MgTiN2 in Pnma, at 300 K by ML-r2SCAN → 100 × κ_C/(κ_P + κ_C) 3.2
Ba6As2PN in P2_1/c by ML-r2SCAN+rVV10 → elastic stiffness constant C66 12.8 GPa
La3Cu2Sn3 in Cmcm by ML-r2SCAN → lowest plasmon energy ħω_pl 12.7 eV
KMnPO3Cl3 in P21/c by ML-r2SCAN+U → splitting between the top valence band and the next same-spin band 0.001 eV
Mg3BeAg4At9I3 in Imm2 by ML-r2SCAN+rVV10 → hole density-of-states effective mass 1.75 m₀
In3NbO7 in P2_1 by ML-HSE06 → estimated band gap including spin-orbit coupling 3.45 eV
K2PO2As in C2/m by ML-r2SCAN → bandgap (r2SCAN, SOC not included) 3.02 eV
Al3Ir2Zn4 in C2/m by ML-r2SCAN → absorption cross section per unit volume of a small sphere in water from 400 to 700 nm 13.9 μm²/μm³
Ga3ScO6 in C2/c by ML-r2SCAN → cohesive energy of the solid 5.46 eV/atom
Ge5Te2Se3S5 in P321, interstitial S, in the growth that favours it most by ML-r2SCAN+rVV10 with HSE06 band edges (remark: further charges may be stable) → formation energy in the +2 charge state with the Fermi level at the valence band maximum 0.59 eV
ScMgSn2 in P4/mmm by ML-r2SCAN → reflectivity at the bottom of the spectral dip 54.3 %
TiTaRh in C2/m by ML-r2SCAN → mean imaginary part of the interband dielectric function from 800 to 2500 nm 46.8